Estimates, from a fitted model

# ML-estimated thermal conductivity [W/(m K)]; ML-estimated highest phonon frequency [meV]; ML-estimated formation enthalpy [eV/atom]; ML-estimated Debye temperature θ_D [K]; ML-estimated coefficient of thermal expansion [ppm/K]
LiClO3: 1.71, 124, -0.78, 350, 44
Sm0.2Nd1.8S3: 1.27, 40.2, -2.37, 290, 12
GeAs2O4: 2.98, 105, -1.43, 270, 19
BiSb0.97Hf0.03TeS2: 0.62, 33.0, -0.29, 190, 15
Yb3Ni3Sb4: 5.8, 28.0, -0.83, 240, 13
Al2BaGeS6: 1.01, 63.0, -1.37, 290, 11
KNd(WS4)2: 1.29, 60.1, -1.05, 190, 16
LaRh4Sb12: 3.12, 27.0, -0.47, 260, 11
Eu0.3Lu0.7As: 3.05, 23.9, -1.51, 250, 11
Sn3Zn8MnGe2: 13.5, 29.0, -0.07, 250, 20
Cr2BaSe4: 1.47, 34.2, -1.17, 230, 11
YbAs2Cd2: 2.58, 22.6, -0.66, 220, 14
Mg3Si2Se6: 3.32, 62.6, -1.09, 250, 13
Sr3BiP2: 1.18, 38.0, -1.09, 220, 16
BeAl1.98Cr0.02O4: 28.6, 111, -3.42, 1000, 7.3
FeAs3: 6.1, 42.5, -0.21, 410, 10